Values estimated by a neural network for materials that may not exist:

We ran ML-r2SCAN on the (001) orthorhombic ScLaSr2O5 surface (#18) (from the bulk band edges) and found that its electron affinity χ is 0.4 eV.
We ran ML-r2SCAN on orthorhombic Ra2Ge5N8 (#31) and found that its Debye temperature θD is 444 K.
We ran ML-r2SCAN on Ti6SiTc6Ru2 (P2/c) and found that its ε2^inter(1 eV) is 28.
We ran ML-HSE06 + SOC on the interface of InP with In0.1875Al0.75Ga0.0625As0.6875Sb0.3125 (substrate: GaAs(001)) and found that its estimated bandgap of In0.1875Al0.75Ga0.0625As0.6875Sb0.3125 is 1.2 eV.